According to ML-r2SCAN meta-GGA, orthorhombic B24 Be2 C1 (space group C222) has an estimated band-gap energy of 1.90 eV.

At the ML-r2SCANh level, LaYCoAlO6 (space group Fmm2) shows an estimated band-gap energy of 2.91 eV.

According to ML-r2SCAN meta-GGA, trigonal Cu8 Ga6 Zn12 Zr3 (space group P-31m) has an estimated band-gap energy of 0.00 eV.

At the ML-r2SCAN meta-GGA level, Sc15Sb2Pd18Rh (space group Immm) shows an estimated band-gap energy of 0.00 eV.

At the ML-r2SCAN meta-GGA level, tetragonal Cr3 N1 V1 (space group P4/nmm) shows an estimated band-gap energy of 0.00 eV.

At the ML-r2SCAN meta-GGA level, triclinic In4 O5 W1 (space group P-1) shows an estimated band-gap energy of 0.00 eV.

At the ML-r2SCAN+rVV10 level, Pd3InAs3 (space group Pmn21) shows an estimated band-gap energy of 0.00 eV.

According to ML-r2SCAN meta-GGA, Tb2Ru2GaGe3 (space group Amm2) (remark: 4f levels left out) has an estimated band-gap energy of 0.00 eV.